{"compound": "amorphous 38.9In₂O₃-47.2ZnO-13.9WO₃ (mol%)", "method": "ML-r²SCAN", "remark": "a learned potential made the glass", "static dielectric constant ε0": 16.7}
{"compound": "CaAuSe₂O₆", "space_group": "C2/c", "method": "ML-HSE06, on the structure from r²SCAN+U", "high-frequency dielectric constant": 3.66}
{"compound": "Ca₈Te₇SF₄₈", "space_group": "Imm2", "method": "ML-r²SCAN", "static dielectric constant κ": 7.0}
{"compound": "V₂Cu₆SeS₇", "space_group": "R3m", "method": "ML-HSE", "high-frequency dielectric constant": 6.08}
{"compound": "Al₂GeO₄", "space_group": "Pnma", "method": "ML-HSE", "static dielectric constant κ": 12.6}
{"compound": "a-Si₀.₇₁Al₀.₁₈La₀.₁₁O₁.₃₀₄N₀.₃₆₈", "method": "ML-r²SCAN", "remark": "a learned potential made the glass", "predicted electronic band gap taking tail states into account [eV]": 3.49}
{"compound": "HfRu(110) on Ge(100), coincidence cell 2", "method": "ML-r²SCAN+rVV10 with HSE06 band edges", "remark": "this method failed a lab check", "n-SBH [eV]": 0.61}
{"compound": "SnPdLi₄O₆", "space_group": "C2", "method": "ML-r²SCAN", "electronic contribution to the dielectric constant from r2SCAN": 4.63}
{"compound": "amorphous Zn78Sn10W8Si4 oxide", "method": "ML-r²SCAN", "remark": "a learned potential made the glass", "static dielectric constant ε0": 13.9}
{"compound": "SrTl₂O₄", "space_group": "Pnma", "method": "ML-r²SCAN", "predicted band gap [eV]": 0.59}
{"compound": "MgSe2O5", "space_group": "Pbcn", "system": "Li on Mg's site", "method": "ML-r²SCAN with HSE06 band edges", "remark": "further charges may be stable", "acceptor ionization energy (1-/0) [eV]": 0.70}
{"compound": "amorphous Al57La22Y15Si6 oxide", "method": "an ML model of a learned potential", "volumetric mass density [g cm⁻³]": 4.15}
{"compound": "Mg(0001)/YF₃(001) stack", "method": "ML-r²SCAN+rVV10", "remark": "this method failed a lab check", "work of separation [J m-2]": 0.59}
{"compound": "Sr3Ti2Ge(LaO3)6", "space_group": "P-1", "method": "ML-r²SCAN", "electronic contribution to the dielectric constant from r2SCAN": 4.29}
{"compound": "Im-3m W(110) on P42/mnm ZnF2(110), fit 4", "method": "ML-r²SCAN+rVV10 with HSE06 band edges", "remark": "this method failed a lab check", "n-SBH [eV]": 1.64}
{"compound": "amorphous 25.2Lu₂O₃-34.4ZrO₂-33.1TiO₂-7.3Nb₂O₅ (mol%)", "method": "ML-r²SCAN with HSE06's shift", "remark": "a learned potential made the glass; this method failed a lab check", "predicted optical band gap (Tauc) [eV]": 4.39}
{"compound": "GaN channel with an Al₀.₉Sr₀.₁O₁.₄₅ dielectric", "method": "ML-r²SCAN with hybrid band edges", "remark": "a learned potential made the glass; this method failed a lab check", "conduction-band offset ΔEc (Al₀.₉Sr₀.₁O₁.₄₅ minus GaN) [eV]": 2.51}
{"compound": "Be₄P₆O₁₈", "space_group": "C2/m", "system": "chlorine substituting for oxygen (ClO)", "method": "ML-r²SCAN+rVV10 with HSE06 band edges", "remark": "further charges may be stable", "E(0/1+) - E_VBM [eV]": 3.69}
{"compound": "AgScO₂(0001) grown on KSmS₂(10-14)", "method": "ML-r²SCAN+rVV10", "remark": "this method failed a lab check", "work of separation [J m-2]": 1.28}
{"compound": "Ga₃₈Sc₃₃Sb₂₉ metallic glass", "method": "ML-r²SCAN+rVV10", "remark": "a learned potential made the glass", "volumetric mass density [g cm⁻³]": 5.33}
{"compound": "TiN(100) grown on MoN(10-10), coincidence cell 2", "method": "ML-r²SCAN+rVV10", "remark": "this method failed a lab check", "work of separation [J m-2]": 2.58}
{"compound": "Ag₇In₃Al₂Hf₆Y₅", "space_group": "P4/nmm", "method": "ML-r²SCAN", "predicted band gap [eV]": 0.00}
{"compound": "SnRa₂O₄", "space_group": "Cmce", "method": "ML-r²SCAN+U", "E_f [eV per atom]": -2.54}
{"compound": "Sr2La2O5", "space_group": "I4132", "method": "ML-r²SCAN", "remark": "without LO-TO splitting", "top zone-centre optical mode [1/cm]": 505}
{"compound": "LaZn2Al", "space_group": "Cmcm", "method": "ML-r²SCAN", "plasma frequency [eV]": 3.20}
{"compound": "Sc₆MgSiO₁₂", "space_group": "R-3", "method": "ML-r²SCAN", "elastic shear modulus [GPa]": 90}
{"compound": "W₈Fe₂Zn₃Be₃", "space_group": "Pmma", "method": "ML-r²SCAN", "E_f [eV per atom]": 0.06}
{"compound": "BiTaO₄(010)/CaNb₂O₆(100) heterojunction", "method": "ML-r²SCAN+rVV10 with HSE06 band edges", "valence-band offset (BiTaO₄ minus CaNb₂O₆) [eV]": 0.71}
{"compound": "amorphous Al56As44 oxynitride with 24% N", "method": "ML-r²SCAN", "remark": "a learned potential made the glass", "energy of formation per atom [eV per atom]": -2.18}
{"compound": "Ni(111)/B-ended ZrB₂(0001) stack", "method": "ML-r²SCAN+rVV10", "remark": "this method failed a lab check", "work of separation [J m-2]": 5.27}
{"compound": "Pd₅B₂(100) on ZnSe(110)", "method": "ML-r²SCAN+rVV10 with HSE06 band edges", "remark": "this method failed a lab check", "n-SBH [eV]": 1.07}
{"compound": "Sc2Si6Te4SeS3", "space_group": "P-42m", "system": "(101) surface", "method": "ML-r²SCAN+D4", "work function Φ [eV]": 4.68}